Estimates for ideal, clean interfaces

Ru(0001) [P63/mmc]/TaSi2(10-10) [P6422] interface by ML-estimated r2SCAN+rVV10 → work of interfacial separation 4.24 J m-2
BaZnOS(001) [Cmcm]/Th3N4(0001) [R-3m] interface by ML-estimated r2SCAN+rVV10 → work of interfacial separation 0.74 J m-2
interface between Au(001) and ScN(001) by ML-estimated r2SCAN+rVV10 (remark: this method failed its lab check) → work of separation (WoS) 1.39 J m-2
IrF3(0001) [R-3c]/ZnPdF6(0001) [R-3] interface by ML-estimated r2SCAN+rVV10 → work of interfacial separation 2.44 J m-2